| Compound | Theory | Remark | n-SBH [eV] |
|---|---|---|---|
| NbSe2(0001) [P6_3/mmc]/PtO2(010) [Pnnm] interface | ML-r2SCAN+rVV10 with HSE06 band edges | this method failed a lab check | 0.72 |
| V2AlC(0001) [P6_3/mmc]/SrCO3(101) [Pnma] interface | ML-r2SCAN+rVV10 with HSE06 band edges | this method failed a lab check | 1.65 |
| BaAg2(011) [Imma]/AgAlTe2(110) [I-42d] interface, coincidence cell 3 | ML-r2SCAN+rVV10 with HSE06 band edges | this method failed a lab check | 0.89 |
| TaB(010) [Cmcm]/KH(100) [Fm-3m] interface | ML-r2SCAN+rVV10 with HSE06 band edges | this method failed a lab check | 0.32 |
| Fd-3m YNi2(110) on P21/c La2SiO5(010) | ML-r2SCAN+rVV10 with HSE06 band edges | this method failed a lab check | 1.74 |
| Bi4Se3(0001) [R-3m]/CdF2(110) [Fm-3m] interface | ML-r2SCAN+rVV10 with HSE06 band edges | this method failed a lab check | 1.27 |
| Ti(10-10) [P6_3/mmc]/Ge2ON2(010) [Cmc2_1] interface | ML-r2SCAN+rVV10 with HSE06 band edges | this method failed a lab check | 1.04 |
| CoSi(100) [P2_13]/BN(110) [F-43m] interface | ML-r2SCAN+rVV10 with HSE06 band edges | this method failed a lab check | 2.87 |
| Fd-3m YRh2(110) on I-42m Cu2HgSiTe4(001) | ML-r2SCAN+rVV10 with HSE06 band edges | this method failed a lab check | 0.39 |
| Ta5N6(10-10) [P6_3/mcm]/MgTa2O6(100) [P4_2/mnm] interface | ML-r2SCAN+rVV10 with HSE06 band edges | this method failed a lab check | 0.53 |
| Ti2InN(0001) [P6_3/mmc]/CaAgP(10-10) [P-62m] interface | ML-r2SCAN+rVV10 with HSE06 band edges | this method failed a lab check | -0.10 |
| Nb(111) [Im-3m]/Bi4Si3O12(100) [I-43d] interface | ML-r2SCAN+rVV10 with HSE06 band edges | this method failed a lab check | 2.03 |
| Fm-3m YB12(110) on Pn-3m Ag2O(110) | ML-r2SCAN+rVV10 with HSE06 band edges | this method failed a lab check | 0.13 |
| Ni3Si(110) [Pm-3m]/AlAsO4(0001) [P3_121] interface | ML-r2SCAN+rVV10 with HSE06 band edges | this method failed a lab check | 1.46 |
| LaBi(100) [Fm-3m]/ScPdSb(100) [F-43m] interface | ML-r2SCAN+rVV10 with HSE06 band edges | this method failed a lab check | 0.53 |
| GdSb(100) [Fm-3m]/CuInO2(01-12) [R-3m] interface | ML-r2SCAN+rVV10 with HSE06 band edges | this method failed a lab check; 4f levels left out | 0.15 |
| ScAl3(100) [Pm-3m]/SrNb2O6(101) [P2_1/c] interface | ML-r2SCAN+rVV10 with HSE06 band edges | this method failed a lab check | 0.24 |
| AuSn(10-11) [P6_3/mmc]/RuS2(100) [Pa-3] interface | ML-r2SCAN+rVV10 with HSE06 band edges | this method failed a lab check | 0.29 |
| Co(110) [Fm-3m]/AlP(110) [F-43m] interface | ML-r2SCAN+rVV10 with HSE06 band edges | this method failed a lab check | 0.73 |
| Fd-3m LaMg2(111) on P63/mmc MoSe2(0001) | ML-r2SCAN+rVV10 with HSE06 band edges | this method failed a lab check | 0.46 |
| Pt(100) [Fm-3m]/Ga2AsP(100) [P-4m2] [zincblende (110)] interface | ML-r2SCAN+rVV10 with HSE06 band edges | this method failed a lab check | 1.00 |
| Mn2Au(001) [I4/mmm]/ScCl3(0001) [R-3] interface | ML-r2SCAN+rVV10 with HSE06 band edges | this method failed a lab check | 0.79 |
| HfB12(110) [Fm-3m]/GeTe(11-20) [R3m] interface | ML-r2SCAN+rVV10 with HSE06 band edges | this method failed a lab check | 0.70 |
| P-6m2 NbN(10-10) on F-43m GaSb(100), fit 2 | ML-r2SCAN+rVV10 with HSE06 band edges | this method failed a lab check | 0.78 |
| CuTe(001) [Pmmn]/CaNb2O6(100) [Pbcn] interface | ML-r2SCAN+rVV10 with HSE06 band edges | this method failed a lab check | 4.25 |
| I4/mmm WSi2(101) on Fddd RuGa2(010) | ML-r2SCAN+rVV10 with HSE06 band edges | this method failed a lab check | 0.66 |
| LaCu2(10-11) [P6/mmm]/Cu2ZnGeTe4(001) [I-4] interface | ML-r2SCAN+rVV10 with HSE06 band edges | this method failed a lab check | 0.01 |
| NiSi(001) [Pnma]/CdAs2O6(10-12) [P-31m] interface | ML-r2SCAN+rVV10 with HSE06 band edges | this method failed a lab check | 0.24 |
| Im-3m Ta(110) on Fm-3m ScN(100) | ML-r2SCAN+rVV10 with HSE06 band edges | this method failed a lab check | -0.10 |
| Pt(110) [Fm-3m]/Rb2PtS2(011) [Immm] interface, coincidence cell 2 | ML-r2SCAN+rVV10 with HSE06 band edges | this method failed a lab check | 0.95 |
| P63/mmc Zr(10-11) on P212121 BeO2H2(001) | ML-r2SCAN+rVV10 with HSE06 band edges | this method failed a lab check | 2.04 |
| PtIn2(111) [Fm-3m]/Si2N2O(100) [Cmc2_1] interface | ML-r2SCAN+rVV10 with HSE06 band edges | this method failed a lab check | 4.01 |